Estimated by a model fitted to DFT

| Crystal | Functional | Separation work [J m⁻²] |
|---|---|---|
| film of tetragonal Nb3Si(100) on monoclinic Ni3Sn4(100) | ML-predicted r2SCAN+rVV10 | 3.63 |
| film of tetragonal K2MgH4(001) on cubic RuS2(100) | ML-predicted r2SCAN+rVV10 | 0.51 |
| film of tetragonal Ni3P(110) on CsCl-type ThTe(110) | ML-predicted r2SCAN+rVV10 | 2.42 |
| film of fluorite-type PtIn2(110) on pyrite-type PdSb2(110) | ML-predicted r2SCAN+rVV10 | 1.78 |